Estimated by a model fitted to DFT

When substitutional Mn on the Zr site complexed with substitutional B on the Zr site in monoclinic zirconia (P2<sub>1</sub>/c) is calculated with ML-predicted HSE06, the E<sub>bind</sub> (energy released on pairing) for (B<sub>Zr</sub>-Mn<sub>Zr</sub>)<sup>0</sup> from B<sub>Zr</sub><sup>0</sup> + Mn<sub>Zr</sub><sup>0</sup> is 0.84 eV. When substitutional Nb on the Hf site complexed with substitutional Nb on the Hf site in monoclinic hafnium oxide is calculated with surrogate HSE06, the E<sub>bind</sub> (energy released on pairing) for (Nb<sub>Hf</sub>-Nb<sub>Hf</sub>)<sup>+</sup> from Nb<sub>Hf</sub><sup>0</sup> + Nb<sub>Hf</sub><sup>+</sup> is 0.11 eV. We ran surrogate HSE06 on a Mn interstitial defect complexed with substitutional Mn on the Ga site in wurtzite gallium nitride and found that its E<sub>bind</sub> (energy released on pairing) for (Mn<sub>Ga</sub>-Mn<sub>i</sub>)<sup>2+</sup> from Mn<sub>Ga</sub><sup>0</sup> + Mn<sub>i</sub><sup>2+</sup> is 1.51 eV. We ran ML-predicted HSE06 on a Cl interstitial defect complexed with Zn at a substitutional site in diamond cubic silicon and found that its E<sub>bind</sub> (energy released on pairing) for (Zn<sub>Si</sub>-Cl<sub>i</sub>)<sup>-</sup> from Zn<sub>Si</sub><sup>2-</sup> + Cl<sub>i</sub><sup>+</sup> is 1.51 eV. When substitutional Ta on the Ga site complexed with substitutional Si on the As site in zinc blende gallium arsenide is calculated with ML-estimated HSE06, the E<sub>bind</sub> (energy released on pairing) for (Si<sub>As</sub>-Ta<sub>Ga</sub>)<sup>+</sup> from Si<sub>As</sub><sup>-</sup> + Ta<sub>Ga</sub><sup>2+</sup> is 0.81 eV. We ran estimated HSE06 on interstitial Zn complexed with a Be interstitial defect in wurtzite zinc oxide (P6<sub>3</sub>mc) and found that its E<sub>bind</sub> (energy released on pairing) for neutral pair from neutral constituents is -0.55 eV. When substitutional Zn on the Al site complexed with substitutional P on the O site in alpha-alumina is calculated with estimated HSE06, the E<sub>bind</sub> (energy released on pairing) for (P<sub>O</sub>-Zn<sub>Al</sub>)<sup>6+</sup> from P<sub>O</sub><sup>5+</sup> + Zn<sub>Al</sub><sup>+</sup> is 2.22 eV. When substitutional P on the Zr site complexed with substitutional In on the Zr site in HZO (HfZrO<sub>4</sub>) (Pc) (alloy with ordered site occupancy) is calculated with estimated HSE06, the E<sub>bind</sub> (energy released on pairing) for neutral pair from neutral constituents is 4.37 eV. When K on Si's site next to O on N's site in beta-Si3N4 (P63/m) is calculated with surrogate HSE06, the E<sub>bind</sub> (energy released on pairing) for neutral pair from neutral constituents is 5.61 eV. When substitutional Ga on the Si site complexed with substitutional Fe on the Si site in 4H-silicon carbide is calculated with ML-estimated HSE06, the E<sub>bind</sub> (energy released on pairing) for neutral pair from neutral constituents is 0.69 eV. When substitutional N on the S site complexed with substitutional La on the Mo site in 2H-molybdenum disulfide is calculated with ML-estimated HSE06, the E<sub>bind</sub> (energy released on pairing) for (La<sub>Mo</sub>-N<sub>S</sub>)<sup>-</sup> from La<sub>Mo</sub><sup>-</sup> + N<sub>S</sub><sup>0</sup> is 0.62 eV. We ran estimated HSE06 on substitutional N on the O site complexed with substitutional Lu on the In site in bixbyite indium oxide and found that its E<sub>bind</sub> (energy released on pairing) for Fermi energy at mid-gap is 0.11 eV. We ran ML-HSE06 on substitutional Ta on the Al site complexed with substitutional O on the N site in wurtzite aluminum nitride and found that its E<sub>bind</sub> (energy released on pairing) for (O<sub>N</sub>-Ta<sub>Al</sub>)<sup>+</sup> from O<sub>N</sub><sup>+</sup> + Ta<sub>Al</sub><sup>0</sup> is 0.55 eV. We ran surrogate HSE06 on substitutional Mg on the Si site complexed with substitutional Ca on the Zr site in zirconium silicate (ZrSiO<sub>4</sub>) (I4<sub>1</sub>/amd) and found that its E<sub>bind</sub> (energy released on pairing) for (Ca<sub>Zr</sub>-Mg<sub>Si</sub>)<sup>4-</sup> from Ca<sub>Zr</sub><sup>2-</sup> + Mg<sub>Si</sub><sup>2-</sup> is -1.46 eV. When As on Si's site next to Ga on O's site in alpha-quartz SiO2 (P3221) is calculated with ML-estimated HSE06, the E<sub>bind</sub> (energy released on pairing) for (As<sub>Si</sub>-Ga<sub>O</sub>)<sup>3+</sup> from As<sub>Si</sub><sup>+</sup> + Ga<sub>O</sub><sup>2+</sup> is 0.55 eV. We ran ML-estimated HSE06 on substitutional Te on the O site complexed with substitutional Ca on the Y site in cubic yttrium oxide (Ia-3) and found that its E<sub>bind</sub> (energy released on pairing) for (Ca<sub>Y</sub>-Te<sub>O</sub>)<sup>-</sup> from Ca<sub>Y</sub><sup>-</sup> + Te<sub>O</sub><sup>0</sup> is 0.47 eV. We ran surrogate HSE06 on substitutional Mg on the Zn site complexed with substitutional As on the Zn site in zinc blende ZnS (F-43m) and found that its E<sub>bind</sub> (energy released on pairing) for neutral pair from neutral constituents is 0.18 eV. We ran ML-HSE06 on substitutional Ga on the La site complexed with substitutional As on the La site in rhombohedral perovskite lanthanum aluminate and found that its E<sub>bind</sub> (energy released on pairing) for (As<sub>La</sub>-Ga<sub>La</sub>)<sup>3+</sup> from As<sub>La</sub><sup>2+</sup> + Ga<sub>La</sub><sup>+</sup> is 0.37 eV. When a Be interstitial defect complexed with S at a substitutional site in cubic diamond (carbon) is calculated with surrogate HSE06, the E<sub>bind</sub> (energy released on pairing) for (S<sub>C</sub>-Be<sub>i</sub>)<sup>0</sup> from S<sub>C</sub><sup>0</sup> + Be<sub>i</sub><sup>0</sup> is 1.63 eV. We ran surrogate HSE06 on substitutional Si on the O site complexed with substitutional F on the O site in IGZO (InGaZnO<sub>4</sub>) (P2/m) (alloy with ordered site occupancy) and found that its E<sub>bind</sub> (energy released on pairing) for Fermi energy at mid-gap is -0.36 eV. When a Fe interstitial defect complexed with substitutional Cu on the B site in zinc blende boron nitride is calculated with surrogate HSE06, the E<sub>bind</sub> (energy released on pairing) for (Cu<sub>B</sub>-Fe<sub>i</sub>)<sup>2-</sup> from Cu<sub>B</sub><sup>2-</sup> + Fe<sub>i</sub><sup>0</sup> is 0.98 eV. When Pd at a substitutional site complexed with Bi at a substitutional site in diamond-cubic germanium is calculated with ML-predicted HSE06, the E<sub>bind</sub> (energy released on pairing) for Fermi energy at the valence band edge is 0.19 eV. We ran estimated HSE06 on Be on Sn's site next to Ga on O's site in α-SnO (P4/nmm) and found that its E<sub>bind</sub> (energy released on pairing) for Fermi energy at the conduction band edge is 1.87 eV.